# ML estimates for known or invented materials

| crystal | symmetry | theory | predicted band gap including spin-orbit coupling [eV] |
|---|---|---|---|
| CrCd6MoSe8S2 | Pm, no. 6 | ML-HSE06+D3 | 0.69 |
| Ba2Au3Zn4In | P-4m2, no. 115 | ML-r2SCAN | 0.00 |